Rough figures, taken from calculations and perturbed at random

{"formula": "polar orthorhombic HfO2", "case": "complex of fluorine on the oxygen site and lanthanum at a hafnium site", "xc": "approximate HSE06", "transition level for +1/0 relative to the VBM [eV]": 0.27}